Machine-learning estimates, not calculations

We ran estimated r2SCAN+rVV10 on Ag(111) on top of Sb(0001) and found that its work of separation is 1 J/m². When Rh(110) on top of HfMo2(100) is calculated with estimated r2SCAN+rVV10, the work of separation is 6.21 J/m². We ran estimated r2SCAN+rVV10 on Sr(10-11) on top of Ta2Ni(110) and found that its work of separation is 2.29 J/m². We ran estimated r2SCAN+rVV10 on Nb(110) on top of BaAu2P4(001) (remark: this method failed a lab check: work of separation) and found that its work of separation is 3.7 J/m². We ran estimated r2SCAN+rVV10 on VB(111) on top of Mo2N(001) and found that its work of separation is 4.28 J/m². When CdSnAs2(100) on top of GaP(100) is calculated with estimated r2SCAN+rVV10, the work of separation is 1.36 J/m². We ran estimated r2SCAN+rVV10 on Ti3AlC2(0001) on top of HoTl(110) and found that its work of separation is 3.1 J/m². When P213 CoSi(100) on P-6m2 WC(10-10) is calculated with estimated r2SCAN+rVV10, the work of separation is 4.05 J/m². When Pnnm Ti2Se(110) on F-43m ZnS(110) is calculated with estimated r2SCAN+rVV10 (remark: this method failed a lab check: work of separation), the work of separation is 2.12 J/m². We ran estimated r2SCAN+rVV10 on Ti2C(111) on top of BiTi8O7(010) and found that its work of separation is 3.39 J/m². We ran estimated r2SCAN+rVV10 on V3Si(110) on top of SrPd5(0001) and found that its work of separation is 4.76 J/m². When Pm-3m TiRu(100) on F-43m SiC(110) is calculated with estimated r2SCAN+rVV10 (remark: this method failed a lab check: work of separation), the work of separation is 4.5 J/m². We ran estimated r2SCAN+rVV10 on NbIr(110) on top of tetragonal MoO2(100) and found that its work of separation is 2.95 J/m². We ran estimated r2SCAN+rVV10 on VIr3(111) on top of BaSiO3(001) (remark: this method failed a lab check: work of separation) and found that its work of separation is 1.15 J/m². We ran estimated r2SCAN+rVV10 on VRh3(100) on top of LaPd3(100) and found that its work of separation is 4.45 J/m². When GaO2H(100) on top of SiC(110) [F-43m] is calculated with estimated r2SCAN+rVV10, the work of separation is 4.01 J/m². When Sb2Te(0001) on top of MoSe2(0001) is calculated with estimated r2SCAN+rVV10 (remark: this method failed a lab check: work of separation), the work of separation is 0.29 J/m². We ran estimated r2SCAN+rVV10 on ZrRu(100) on top of KAs(001) (remark: this method failed a lab check: work of separation) and found that its work of separation is 2.66 J/m². We ran estimated r2SCAN+rVV10 on Li2ZrF6(10-10) on top of Ca2Si(100) and found that its work of separation is 0.63 J/m². We ran estimated r2SCAN+rVV10 on a La(111) coating on RuSi(110) (remark: this method has passed no lab check, and failed one on pairs that react) and found that its work of separation is 2.74 J/m². We ran estimated r2SCAN+rVV10 on CuS(0001) on top of ScCl3(0001) (remark: this method failed a lab check: work of separation) and found that its work of separation is 0.42 J/m². We ran estimated r2SCAN+rVV10 on V2GaC(0001) on top of Ti3AlC(100) and found that its work of separation is 4.64 J/m². We ran estimated r2SCAN+rVV10 on Ce(001) on LaAlO3(10−14) (rhombohedral perovskite structure) (remark: this method failed a lab check: a work of adhesion's change between two substrates) and found that its work of separation is 2.15 J/m². We ran estimated r2SCAN+rVV10 on Fm-3m Au(110) on P63/mcm Hf5Ge3(10-11) and found that its work of separation is 3.63 J/m².